Within ML-hybrid DFT (HSE06), cubic Cs₈TeSe₃ [Pm3̄m] is found to have an ε_inf of 3.47. Within ML-hybrid DFT (HSE06), orthorhombic Li₂C₃O₃N₃H [Cmcm] is found to have an ε_inf of 2.65. hexagonal Mg₄Ta₂O₉ [P6₃/m] was studied in ML-hybrid DFT (HSE06), where its ε_inf equals 3.35. Within ML-DFT (r2SCAN), tetragonal YZnAsO [P4/nmm] is found to have an ε_inf of 8.9. Within ML-hybrid DFT (HSE06), cubic Li₃TaTe₄ [P4̄3m] is found to have an ε_inf of 4.06. Within ML-DFT (r2SCAN), triclinic NaLiMg₂FeP₅ [P1̄] is found to have a r2SCAN high-frequency relative permittivity of 11.5. Within ML-r2SCAN and r2SCAN+rVV10, tetragonal WOF₄ [I4] is found to have an ε_inf of 2.57. Within ML-DFT (r2SCAN), tetragonal Ca₂TiO₄ [I4/mmm] is found to have an ε_inf of 4.61. hexagonal OsV₂N₆H₆ [P6₃/mcm] was studied in ML-DFT (r2SCAN), where its r2SCAN high-frequency relative permittivity equals 8.2. Within ML-hybrid DFT (HSE06), cubic BaCaPtWO₆ [F4̄3m] is found to have an ε_inf of 5.71. Within ML-DFT (r2SCAN), monoclinic Li₇Sc₇TeSeO₁₈ [P2₁] is found to have a r2SCAN high-frequency relative permittivity of 4.00. cubic K₂HfCl₆ [Fm3̄m] was studied in ML-hybrid DFT (HSE06), where its ε_inf equals 2.78. tetragonal SrCdSn₃AsF₁₂ [P4/nmm] was studied in ML-r2SCAN and HSE06, where its ε_inf equals 2.94. KLiMnF4 [I-4] was studied in ML-DFT (r2SCAN), where its ε_inf equals 1.98. monoclinic Dy₂CO₅ [C2/m] was studied in ML-hybrid DFT (HSE06), where its ε_inf equals 3.36. triclinic BaMo₂O₇ [P1̄] was studied in ML-hybrid DFT (HSE06), where its ε_inf equals 3.68.